Machine-learning estimates, not calculations

Within ML-r2SCAN+rVV10, the cubic YZn (100)/cubic TbHg (111) interface is found to have a work of separation (WoS) of 2.46 J/m^2.
the tetragonal NbAs (103)/cubic Ni (100) interface was studied in ML-r2SCAN+rVV10, where its work of separation (WoS) equals 3.32 J/m^2.